non-crystalline As₄₃Te₃₈Se₁₉ by ML-r²SCAN (remark: a learned potential made the glass) -> εs 19.9
Nd₁₀S₁₉ (P4₂/n), S-site H (H_S), in the growth that favours it most by ML-r2SCAN with HSE06 band edges (remark: further charges may be stable) -> formation energy for EF in the middle of the band gap 1.38 eV
Sr2SmMgN3 (C2/c) by ML-r²SCAN -> optical dielectric constant calculated with r2SCAN 6.42
K₂NaMg₃P₃S₆O₁₅ (P1) by ML-r²SCAN -> bulk modulus 36.9 GPa
amorphous Ge27In27Te46 by ML-r2SCAN+rVV10 (remark: a learned potential made the glass) -> formation energy per atom -0.10 eV/atom
Ca₃NbO₆ (Pnnn) by ML-r²SCAN -> heat of formation -3.02 eV/atom
a-Fe₅₃Co₂₀Hf₂₇ by ML-r²SCAN (remark: a learned potential made the glass; the modulus is about 15% above a fully relaxed glass's) -> Young's modulus E 130 GPa
non-crystalline 55HfO₂–25BaO–20WO₃ (mol%) by ML-r2SCAN+rVV10 (remark: a learned potential made the glass) -> formation energy per atom -3.30 eV/atom
interface of In₀.₁₂₅Al₀.₂₅Ga₀.₆₂₅Sb with In₀.₅₆₂₅Al₀.₄₃₇₅As₀.₅Sb₀.₅ on a (001) AlSb substrate by ML-HSE06 + spin-orbit coupling (remark: this method failed a lab check) -> ΔEc (In₀.₅₆₂₅Al₀.₄₃₇₅As₀.₅Sb₀.₅ relative to In₀.₁₂₅Al₀.₂₅Ga₀.₆₂₅Sb) -0.26 eV
TlBi₄Fe₂O₉ (Fmm2) by ML-HSE -> estimated electronic band gap 0.36 eV
non-crystalline 79.5SnO₂–20.5In₂O₃ (mol%) by ML-r²SCAN (remark: a learned potential made the glass) -> εs 15.2
CuInSe₂ (I4̄2d), S interstitial defect (Sᵢ) by an ML model of the study of a defect (r2SCAN, against HSE06's band edges) (remark: further charges may be stable) -> ΔHf of the defect at EF = E_VBM + Eg/2 in its most favorable growth limit 1.91 eV
amorphous C48Al27Ta25 oxide by ML-r2SCAN+rVV10 (remark: a learned potential made the glass) -> formation energy per atom -2.68 eV/atom
interface of Ge₀.₉₆₈₇₅Si₀.₀₃₁₂₅ with InSb₀.₃₇₅P₀.₆₂₅ on a (001) InP substrate by ML-HSE06 + spin-orbit coupling (remark: this method failed a lab check) -> ΔEv (Si₀.₀₃₁₂₅Ge₀.₉₆₈₇₅ relative to InP₀.₆₂₅Sb₀.₃₇₅) 0.24 eV
AuSb(PO₄)₂ (C2/m) by ML-r²SCAN -> effective mass of a hole (m*h) 11.2 m_0
BaYCuSe₃ (Cmcm), Ba-site K (K_Ba) by ML-r2SCAN+rVV10 with HSE06 band edges (remark: further charges may be stable) -> acceptor level (-/0) above Ev 0.03 eV
monolayer ZrNCl contacted by ZrSiTe by ML-r2SCAN+rVV10 with HSE06 band edges (remark: this method failed a lab check) -> n-type Schottky barrier height 0.34 eV
Ag₃PO₄(110) (P4̄3n) deposited on Sr₂NBr(101̄4) (R3̄m) by ML-r2SCAN+rVV10 (remark: this method failed a lab check) -> work per unit area to separate the interface into two free surfaces 1.46 J/m2
a-Co₆₃Mg₂₂C₇B₈ by ML-r²SCAN (remark: a learned potential made the glass) -> formation energy per atom 0.11 eV/atom
non-crystalline Al₃₈As₃₆S₂₆ by ML-r2SCAN+rVV10 (remark: a learned potential made the glass) -> formation energy per atom -0.68 eV/atom
PrZr2CuSi3Rh4 (I4mm), (110) surface by ML-r²SCAN -> surface energy per unit area 1.83 J/m2
Zr₂IrGa₂ (P4/mnc), (101) facet by ML-r²SCAN -> electron work function 4.00 eV
R-3c RhF3(01-12) on R-3c Al2O3(01-12) by ML-r2SCAN+rVV10 with HSE06 band edges -> ΔEv (RhF₃ relative to Al₂O₃) 0.81 eV
ScIr₂Ga₃ (P1) by ML-r²SCAN -> Drude plasma energy ħΩ_p 1.71 eV